compound; theory; remark; static dielectric constant
amorphous 46.5ZrO2·37.2SiO2·10.5Al2O3·5.8Ta2O5; ML-r²SCAN; a learned potential made the glass; 11.8